1. Co3FeGe4(001) (P-42m): ML-DFT-r2SCAN work function 4.64 eV